Estimates, from a fitted model

Columns: ML-estimated lattice constant a [angstroms]; ML-estimated thermal conductivity [W/(m K)]; ML-estimated elastic modulus E [GPa]; ML-estimated Debye temperature θ_D [kelvin]
Dy$_2$Ba$_6$Ge$_4$O$_{17}$ [P6$_3$/mmc]: 7.17, 2.01, 116, 360
CuS$_2$N$_2$ [Pn-3m]: 7.42, 2.86, 33.2, 240
NiBaCl$_3$ [P6$_3$/mmc]: 6.89, 0.97, 36.0, 200
PtEu$_2$B$_3$ [P6/mmm]: 5.389, 6.6, 161, 310
Sn$_2$Ho$_4$S$_3$O$_7$ [I4$_1$/amd]: 6.95, 2.64, 149, 360
Ti$_3$Pt$_{0.36}$Au$_{0.64}$ [Pm-3n]: 5.358, 12.4, 189, 340
La$_{1.7}$Y$_{0.3}$O$_3$ [P-3m1]: 6.50, 2.81, 134, 370
ErSn2Ga2 [P-3m1]: 4.438, 25.7, 75, 230